Note: every value here is a machine-learned estimate of the named method's result; none was calculated or measured. Some random noise has been added.

The entry for Ba on Si's site next to Re on Si's site in diamond cubic Si (Fd-3m) records the ML-predicted DFT-HSE06 binding energy for neutral defects (> 0 is attractive) as 2.4 eV.
Our ML-predicted DFT-HSE06 estimate of the pair binding energy (isolated defects minus complex) for neutral pair from neutral constituents for a Ti interstitial adjacent to interstitial Au in anatase TiO2 is 0.53 eV.
For reference, the ML-predicted DFT-HSE06 association energy for neutral pair from neutral constituents (energy released on pairing) for an Y_{C}-O_{C} pair in cubic diamond (carbon) is 6.9 eV.
The short answer is that the ML-predicted DFT-HSE06 pair binding energy (neutral pair from neutral constituents, energy released on pairing) for Re substituting for Cd complexed with interstitial Ti in zinc-blende CdTe is about 2.2 eV.
Checked the ML-predicted DFT-HSE06 binding energy (positive if they attract) (between neutral defects) for Na$_{\mathrm{i}}$-Zr$_{\mathrm{i}}$ in diamond cubic Si (Fd$\bar{3}$m) and got 1.0 eV.
We consider an interstitial manganese atom where TiN (rock salt) meets Ge(110) (remark: an idealized interface), for which the ML-predicted DFT-r2SCAN segregation energy (minimum dopant energy over interface sites minus its energy within the semiconductor) is -3.3 eV.
What does ML-predicted DFT-r2SCAN give for the solute segregation energy (energy with the dopant at its preferred interface site less that with it in the semiconductor) of an extra molybdenum atom between lattice sites at the Ge(110) face beneath a layer of Mo (remark: an idealized interface)? -3.38 eV.
Within the ML-predicted DFT-HSE06 approximation, the association energy for neutral pair from neutral constituents (positive if bound) for Ba on In's site next to Na on In's site in CuAu-I ordered InGaAs2 (P-4m2, an ordered alloy) takes the value 1.37 eV.
